These calculated values have been blurred a little, so none is exact

monoclinic ZrO2 [P21/c], Al_Zr-Sr_Zr complex / approximate HSE06 (remark: the host may rearrange around Al_Zr–Sr_Zr(-1); the host may rearrange around Sr_Zr(0)) / defect-pair binding energy for Al_Zr(-1) + Sr_Zr(0) → Al_Zr–Sr_Zr(-1): 1.03 eV
wurtzite GaN, interstitial H directly beside Si substituting for Ga / approximate HSE06 / equilibrium binding energy at mid-gap: -0.31 eV
2H-AlN, complex of substitutional Zn on the Al sublattice and a V_Al vacancy / approximate HSE06 (remark: Zn_Al–v_Al can rearrange into a lower defect; v_Al can rearrange into a lower defect) / binding energy (positive if they attract) (Zn_Al(-1) + v_Al(-1) → Zn_Al–v_Al(-2)): -0.44 eV
monoclinic HfO2, niobium at a hafnium site next to yttrium replacing a hafnium atom / approximate HSE06 / charge-conserving binding energy for Nb_Hf(-1) + Y_Hf(-1) → Nb_Hf–Y_Hf(-2): -0.4 eV
α-quartz SiO2, gallium replacing a silicon atom beside gallium in place of one silicon atom / approximate HSE06 / energy released by the reaction Ga_Si(-1) + Ga_Si(-1) → Ga_Si–Ga_Si(-2): -1.34 eV
hafnon, HfSiO4, nearest-neighbour pair of the V_Si defect and one F atom in place of a host O atom / approximate HSE06 (remark: the host may rearrange around F_O–v_Si(+2); a lower state of F_O–v_Si(+2) may be missing; F_O–v_Si can rearrange into a lower defect; v_Si(+2) can rearrange into a lower defect; the host may rearrange around v_Si(+2); v_Si can rearrange into a lower defect) / binding energy when E_F lies at the valence band's top: 2.88 eV
bixbyite In2O3 [Ia-3], Ga on In's site next to a vacancy of In / approximate HSE06 (remark: the host may rearrange around Ga_In–v_In(+1); the host may rearrange around v_In(+1)) / pair binding energy at total charge +1: 0.62 eV
β-Ga2O3 [C2/m], first-neighbour pair formed by S substituting for O and the Li interstitial / approximate HSE06 / binding energy at E_F = the conduction band's bottom: 0.13 eV
alpha-Al2O3, extra H atom between lattice sites as a nearest neighbour of the H interstitial / approximate HSE06 / complex binding energy, H_i(+1) + H_i(+1) → H_i–H_i(+2): 0.4 eV
4H-SiC, oxygen replacing a carbon atom beside arsenic in place of one silicon atom / approximate HSE06 / binding energy for all-neutral constituents: 2.27 eV
cubic diamond (C), O at a C site beside Ge substituting for C / approximate HSE06 / binding energy (positive if they attract) (Ge_C(0) + O_C(+2) → Ge_C–O_C(+2)): 2.07 eV
rhombohedral LaAlO3 [R-3c], Mg on Al's site next to a vacancy of Al / approximate HSE06 (remark: the host may rearrange around Mg_Al–v_Al(0); the host may rearrange around v_Al(+1)) / energy lowering upon pairing, Mg_Al(-1) + v_Al(+1) → Mg_Al–v_Al(0): 1.45 eV
2H-WSe2 [P63/mmc], Mo on W's site next to P on Se's site / approximate HSE06 / binding energy evaluated at the conduction band's bottom: -0.18 eV
cubic BN, C_N-H_i pair / approximate HSE06 / binding energy evaluated at the conduction band's bottom: -0.77 eV
wurtzite ZnO, Mg_Zn substitution paired with a V_O vacancy / approximate HSE06 / fixed-charge binding energy (q = 0): -0.35 eV
zinc-blende GaAs, Te-on-As substitution with a vacant As site as its nearest neighbour / approximate HSE06 (remark: the host may rearrange around Te_As–v_As(0); Te_As–v_As can rearrange into a lower defect; v_As can rearrange into a lower defect) / binding energy, neutral complex from neutral partners: 1.07 eV
cubic AlAs, complex of oxygen replacing an arsenic atom and a V_Al vacancy / approximate HSE06 (remark: v_Al can rearrange into a lower defect) / binding energy of the neutral pair: 2.35 eV
cubic InP [F-43m], P_In-P_In complex / approximate HSE06 / binding energy (positive if they attract) (P_In(0) + P_In(0) + 2 e⁻ → P_In–P_In(-2)): 1.21 eV
CuAu-I ordered InGaAs2 [P-4m2], vacant As site paired with the Ga vacancy at nearest-neighbour distance, an ordered alloy / approximate HSE06 (remark: v_Ga can rearrange into a lower defect) / binding energy (positive if they attract) (v_As(+1) + v_Ga(-3) → v_As–v_Ga(-2)): 1.35 eV
diamond cubic Si, complex of C on the Si site and a Cu atom at an interstitial site / approximate HSE06 / binding energy (Fermi level at mid-gap): -0.14 eV
HfZrO4 [Pc], Sc_Hf-Ti_Hf complex, an ordered alloy / approximate HSE06 / binding energy (positive if they attract) (Sc_Hf(0) + Ti_Hf(0) → Sc_Hf–Ti_Hf(0)): -0.47 eV
ZnTe [F-43m], aluminum atom occupying a zinc site next to chlorine in place of one tellurium atom / approximate HSE06 (remark: the host may rearrange around Al_Zn–Cl_Te(0); Al_Zn–Cl_Te can rearrange into a lower defect) / binding energy (positive if they attract) (between neutral defects): 1.01 eV
alpha-quartz GeO2 [P3121], nearest-neighbor pair of a V_Ge vacancy and Si substituting for Ge / approximate HSE06 (remark: Si_Ge–v_Ge(-4) may not be converged; Si_Ge–v_Ge can rearrange into a lower defect; v_Ge(-4) may not be converged; v_Ge can rearrange into a lower defect) / charge-conserving binding energy for Si_Ge(0) + v_Ge(-4) → Si_Ge–v_Ge(-4): -0.29 eV
zinc-blende CdTe, nearest-neighbor pair of In at a Cd site and Ga in place of one Cd atom / approximate HSE06 / binding energy (positive if they attract) (Fermi level at the conduction band's bottom): 0.01 eV